Estimates, from a fitted model

# ML-estimated highest phonon frequency [cm⁻¹]; ML-estimated thermal conductivity k [W/m·K]
I₈Pb₂PdRb₂, 170 0.31
AgCsIn₂, 160 7.7
H₃LiMg, 1300 6.5
Ba₂NiO₆Se, 790 2.5
Nb₃Si₅, 410 22
Zr3TlTaO9, 850 1.8
Cs0.85K0.15F, 190 0.62
Mn₀.₃Fe₀.₇CO₃, 1500 3.3
B2KPdRb, 1100 6.3
AuBaN, 580 2.2
Al₂InN₃, 770 20
AlCr₂CsO₈, 1000 2.7
CaHO2, 3200 10
I4/mmm La₂Li₀.₇₃Cu₀.₂₇S₄, 400 1.1
Mg₀.₄Zn₀.₆Se, 310 3.9
CoS₁₂, 560 2.5
NO12, 2200 1.6
In0.0776Al0.0024Sn0.02Ga0.9N, 720 24
ScCoO3, 690 7.3
Fe₁.₈Mn₁.₂P, 420 5.1
FeTe₂Tl, 220 1.3
LiNbO₄Pb, 840 1.3
PSi₃, 550 21
La₀.₆Sr₀.₄CoO₃, 660 5.4
SiSbPt₀.₇₇Pd₀.₂₃, 410 5.8
Im-3 Cu₃Mn₄O₁₂Sr, 660 4.3
Sc2Fe3O6, 650 4.5
Pa-3 Ag₂As₄I₆Mn₇, 260 1.0
Fm-3m KO₂Y, 450 6.8
BCaH₃N₂NiO₁₀, 2900 1.6
CaMn2P2O8, 1200 2.0
MgCr1.9Mo0.1O4, 680 9